{"compound": "Na2LiP", "space_group": "C2", "method": "ML-TASK", "estimated band gap Eg [eV]": 2.27}